Estimates from a network trained on simulations for materials that may not exist (not simulated directly):

- film of MnSi3 on HfSiO4: ML-r²SCAN (remark: a learned potential made the glass; this method failed a lab check) effective work function 4.35 eV
- AuIn on amorphous HfO2: ML-r²SCAN (remark: a learned potential made the glass; this method failed a lab check) effective work function 4.08 eV
- film of V3Pb on HfO2: ML-r²SCAN (remark: a learned potential made the glass; this method failed a lab check) effective work function 3.99 eV
- film of Be3W on Al2O3: ML-r²SCAN (remark: a learned potential made the glass; this method failed a lab check) effective work function 3.83 eV
- film of crystalline Mo3Ti on Al2O3: ML-r²SCAN (remark: a learned potential made the glass; this method failed a lab check) effective work function 4.15 eV
- film of crystalline Re3TaN4 on ZrO2: ML-r²SCAN (remark: a learned potential made the glass; this method failed a lab check) effective work function 4.44 eV
- film of crystalline BiN on ZrO2: ML-r²SCAN (remark: a learned potential made the glass; this method failed a lab check) effective work function 4.13 eV
- film of Fe3Mg on ZrO2: ML-r²SCAN (remark: a learned potential made the glass; this method failed a lab check) effective work function 3.64 eV